Every entry in this file is a machine-learned estimate of what the listed functional would return, not a calculated or measured result. Some random noise has been added.

Estimated work of separation (relaxed separated slabs minus the joined interface, per unit area, with the impurity on its preferred side) for the W(110)/rock salt-type TaN(110) stack with 1.2e15 F atoms per square centimetre between the layers (remark: this method has passed no lab check, and failed one on pairs that react) (estimated r2SCAN+rVV10): 0.6 J m⁻².
Our estimated r2SCAN+rVV10 estimate of the relaxed adhesion energy (work per area to split the interface, minimized over which surface keeps the impurity) for the Sn(100)/Mo2B(101) interface with N at 10.8 atoms per nm² (remark: this method has passed no lab check, and failed one on pairs that react) is 1.1 J m⁻².
Going by estimated DFT-r2SCAN, the work of separation after relaxation for a layer of Sc(0001) on a substrate of W2C(111) with 1.2e15 Cr atoms per square centimetre sandwiched between them (remark: not checked against measurements) should be about 3.9 J m⁻².
For the Ce(111)/ZrC(001) boundary decorated with 8.1 B atoms per square nanometre (remark: not checked against measurements), estimated DFT-r2SCAN gives the work of separation (relaxed separated slabs minus the joined interface, per unit area, with the impurity on its preferred side) as 2.6 J m⁻².
Here the relaxed work of adhesion for the Ag(001)/CoSi2(111) boundary decorated with C at a coverage of 1/2 ML (remark: this method has passed no lab check, and failed one on pairs that react) is given by estimated r2SCAN+rVV10 as 1.74 J m⁻².
In this work, the interfacial work of separation for Au(111) on TiN(110) with 2.0e14 B atoms per square centimetre between them (remark: this method has passed no lab check, and failed one on pairs that react) at the estimated r2SCAN+rVV10 level is 2.4 J m⁻².
Note on IrO2(110) covered first with a sheet density of 5.8e14 C atoms per cm² and then with Cu3Au(111) (remark: not checked against measurements): relaxed film-substrate work of separation with estimated DFT-r2SCAN is about 1.40 J m⁻².
With exchange and correlation described by estimated r2SCAN+rVV10, the relaxed separation energy per unit area for RuAl(110) deposited over B at a dose of 4.8e14 cm^-2 on ScB2(10-11) (remark: this method has passed no lab check, and failed one on pairs that react) is 3.94 J m⁻².
The predicted relaxed work of separation (impurity left on the energetically preferred surface) for In(101) on B-terminated TaB2(0001) with Cr at a dose of 5.4e14 cm^-2 where the two meet (remark: this method has passed no lab check, and failed one on pairs that react), using estimated r2SCAN+rVV10, is 2.7 J m⁻².
If you need the relaxed work of separation (cost per unit area of detaching the film, with the impurity on the more favourable face) for Sb(0001) on WO2(111) with 1 ML of H between them (remark: not checked against measurements), estimated DFT-r2SCAN gives about 0.2 J m⁻².
In estimated DFT-r2SCAN, the interfacial work of separation (both surfaces relaxed, impurity retained by the one that binds it more strongly) associated with Mo(110)/Ta3N5(110) with Zr impurities at 2.7e14 cm⁻² between film and substrate (remark: not checked against measurements) is 2.1 J m⁻².
If you need the relaxed interfacial work of separation for Rh(001) on polar orthorhombic hafnia-type HfO2(100) with Cr at 3.0 atoms per nm² trapped beneath the film (remark: this method failed a lab check: a work of adhesion's change between two substrates), estimated r2SCAN+rVV10 gives about 1.9 J m⁻².
For the film-substrate work of separation (including relaxation, with the impurity remaining on the surface where it is more stable) of Cu(111) on corundum-type In2O3(01-12) with 7.1 atoms/nm² of B where the two meet (remark: not checked against measurements), estimated DFT-r2SCAN yields 2.0 J m⁻².
Result for Pt3Sn(111) on InTaO4(010) with Zr at a dose of 2.7e14 cm^-2 where the two meet (remark: this method failed a lab check: a work of adhesion's change between two substrates), estimated r2SCAN+rVV10 level, relaxed work of separation (cost per unit area of detaching the film, with the impurity on the more favourable face): 2.1 J m⁻².
[estimated r2SCAN+rVV10] The separation energy per unit area (after relaxation, impurity kept on the side that minimizes the energy) for SrHfO3(001) coated with Rh(111), with 3.2e14 atoms/cm² of B at the boundary (remark: this method failed a lab check: a work of adhesion's change between two substrates) is 1.95 J m⁻².
